{"formula": "La-In-Sn compound La₅InSn₁₇", "sg": "P6₃/m", "xc": "ML-r2SCAN meta-GGA", "plasma frequency [eV]": 3.51}
{"formula": "La₃Sc₂Ta₁₂V₈Fe₅", "sg": "Cmm2", "xc": "ML-r2SCAN meta-GGA", "plasma frequency [eV]": 2.07}
{"formula": "Mn2Mo3Pd17Rh6", "sg": "Pmma", "xc": "ML-r2SCAN meta-GGA", "plasma frequency [eV]": 2.88}
{"formula": "Ge2Ta9S6", "sg": "P-62m", "xc": "ML-r2SCAN meta-GGA", "plasma frequency [eV]": 1.79}